Learned estimates of DFT results for known or invented materials (not simulated directly).

Task: estimate the ML-r2SCAN with HSE06's shift result for amorphous Hf66Zr17Mg17 oxide (remark: a learned potential made the glass; this method failed a lab check).
Answer: predicted Tauc band gap 5.42 eV

Q: What does ML-r2SCAN+rVV10 give for Mg4GaSbSe8 [R3, rhombohedral]?
A: The shear elastic modulus is 15.2 GPa.